tetragonal MnAl (001)/trigonal CaMg2Sb2 (0001) stack
functional: ML-r2SCAN+rVV10 with HSE06 band edges
remark: this method failed a lab check
n-type Schottky barrier: 0.35 eV

tetragonal AgGaMg2S4 (I-42m), antisite magnesium on the gallium sublattice
functional: ML-r2SCAN+rVV10 with HSE06 band edges
remark: further charges may be stable
(0/−) acceptor level above the valence band: 0.74 eV

B27-TiB (001)/rock-salt KF (100)
functional: ML-r2SCAN+rVV10
remark: this method failed a lab check
W_sep: 0.77 J/m2

non-crystalline InGeSiSe (atomic ratio In:Ge:Si:Se = 16:34:18:32)
functional: ML-r2SCAN with HSE06's shift
remark: a learned potential made the glass; this method failed a lab check
estimated Tauc-plot optical bandgap: 0.62 eV